TaTi4Pb6O11 [Amm2] by ML-r2SCAN+U+rVV10 -> estimated bandgap 0.00 eV
MoReOsB6 [P-42m] by ML-DFT-r2SCAN -> estimated bandgap 0.00 eV